The ML-estimated band gap energy of Ga0.89In0.11As0.134Sb0.866 has a value of 0.55 eV.
Bear in mind that Na2Al10Tl2O17 has an ML-estimated atomic volume of 11.89 Å³/atom.
At 300 K, Ca2CdWO6 has an ML-estimated highest phonon frequency of 800 wavenumbers.
Nominal ML-estimated formation enthalpy of Eu6Ge3Na2S13: -1.6 eV per atom